According to ML-r2SCAN + SOC, Sr2ScGaTe5 [Cm, no. 8] has a CB spin-splitting coefficient α of 0.3831 eV Å.

At the ML-r2SCAN + SOC level, C11H10Cr2O3 [P2_1, no. 4] shows a CB spin-splitting coefficient α of 0.0595 eV Å.

According to ML-r2SCAN + SOC, AsO2 [P-1, no. 2] has a CB spin-splitting coefficient α of 0.0000 eV Å.

At the ML-r2SCAN + SOC level, NaTl4In5Se10 [Fmmm, no. 69] shows a CB spin-splitting coefficient α of 0.0000 eV Å.